Machine-learning estimates, not calculations

formula & method & remark & work of interfacial separation [J m-2] \\
\hline
cubic SrMg(110) grown on hexagonal Mg(0001) & ML-estimated r2SCAN+rVV10 & - & 1.18 \\
SnSe(010) (Cmcm) grown on cubic BaSnO3(100) & ML-estimated r2SCAN+rVV10 & - & 1.16 \\
rhombohedral As(0001) grown on hexagonal LaSeF(0001) & ML-estimated r2SCAN+rVV10 & this method failed a lab check: work of separation & 0.34 \\
cubic Nb3Al2C(100) grown on tetragonal YB4(001) & ML-estimated r2SCAN+rVV10 & - & 3.96 \\